At the ML-DFT (r2SCAN) level, Y3P2S (I4/mmm) shows an atomic volume of 22.2 Å3/atom.